amorphous Hf₀.₆P₀.₄O₂.₂/AlGaAs₂ | ML-r2SCAN with hybrid band edges (remark: a learned potential made the glass; this method failed a lab check) | CBM of Hf₀.₆P₀.₄O₂.₂ relative to AlGaAs₂ 1.99 eV